Surrogate-model predictions

ML-predicted r²SCAN+rVV10 predicts that D88 Ti₅Si₃ (0001)/monoclinic TaTe₂ (20-1) has a work of separation of 1.94 J/m².

ML-predicted r²SCAN+rVV10 gives tetragonal NbP (101)/rhombohedral KDyS₂ (10-14) (remark: this method failed a lab check: work of separation) a work of separation of 0.98 J/m².

ML-predicted r²SCAN+rVV10 predicts that TiSi₂ (010) [Cmcm]/trirutile Bi₂MgO₆ (100) (remark: this method failed a lab check: work of separation) has a work of separation of 4.61 J/m².

ML-predicted r²SCAN+rVV10 predicts that TiSi₂ (001) [Fddd]/cubic Fe (110) has a work of separation of 4.88 J/m².

ML-predicted r²SCAN+rVV10 predicts that β-YSF (0001)/cubic BAs (111)B has a work of separation of 0.43 J/m².

ML-predicted r²SCAN+rVV10 predicts that monoclinic TiO (001)/monoclinic HfZrO₄ (10-2) [ferroelectric hafnia (210)] (remark: this method failed a lab check: work of separation) has a work of separation of 2.31 J/m².

ML-predicted r²SCAN+rVV10 predicts that Fd-3m SrPd2(111) on R-3m PdCoO2(01-15) has a work of separation of 2.17 J/m².

ML-predicted r²SCAN+rVV10 gives cubic CsF (100)/hexagonal CdS (10-10) a work of separation of 0.46 J/m².

ML-predicted r²SCAN+rVV10 predicts that TaN (10-10) [P-6m2]/cubic SrF₂ (111) (remark: this method failed a lab check: work of separation) has a work of separation of 0.47 J/m².

ML-predicted r²SCAN+rVV10 gives hexagonal WC (10-10)/cubic TbHg (111) a work of separation of 3.42 J/m².

ML-predicted r²SCAN+rVV10 gives orthorhombic CoB (210)/L12 CuAu₃ (100) a work of separation of 3.32 J/m².

ML-predicted r²SCAN+rVV10 gives fcc Cu (111)/orthorhombic CaCl₂ (100) (remark: this method failed a lab check: work of separation) a work of separation of 0.41 J/m².

ML-predicted r²SCAN+rVV10 predicts that B2 VTc (100)/cubic VN (100) has a work of separation of 5.7 J/m².

ML-predicted r²SCAN+rVV10 gives Pm-3m RuAl(110) on P2/c InTaO4(010) (remark: this method failed a lab check: work of separation) a work of separation of 1.87 J/m².

ML-predicted r²SCAN+rVV10 gives hexagonal Ti₂GaC (0001)/trigonal SrMg₂N₂ (0001) (remark: this method failed a lab check: work of separation) a work of separation of 1.42 J/m².

ML-predicted r²SCAN+rVV10 predicts that orthorhombic Ag₃AsS₄ (110)/monoclinic Ba₃P₁₄ (010) has a work of separation of 0.67 J/m².

ML-predicted r²SCAN+rVV10 gives orthorhombic TiGe₂ (010)/cubic Ti₂C (100) a work of separation of 2.4 J/m².

ML-predicted r²SCAN+rVV10 gives the PbWO₄ (101)–Nb (110) interface (remark: this method failed a lab check: a work of adhesion's change between two substrates) a work of separation of 1.14 J/m².

ML-predicted r²SCAN+rVV10 gives tetragonal Ba₂Nb₅O₉ (001)/NaCl-type ThGe (100) a work of separation of 2.05 J/m².

ML-predicted r²SCAN+rVV10 gives hexagonal WB₂ (0001)/rhombohedral Ga₂O₃ (10-11) (remark: this method failed a lab check: work of separation) a work of separation of 3.54 J/m².

ML-predicted r²SCAN+rVV10 predicts that the KBr (110)–Ag (111) interface (remark: this method failed a lab check: a work of adhesion's change between two substrates) has a work of separation of 0.41 J/m².

ML-predicted r²SCAN+rVV10 gives orthorhombic KAuO₂ (010)/cubic Rb₂Te (110) a work of separation of 0.24 J/m².

ML-predicted r²SCAN+rVV10 gives cubic Pd₃Sn (110)/tetragonal WB (001) a work of separation of 3.62 J/m².

ML-predicted r²SCAN+rVV10 predicts that the KCl (001)–Pt (001) interface (remark: this method failed a lab check: a work of adhesion's change between two substrates) has a work of separation of 0.54 J/m².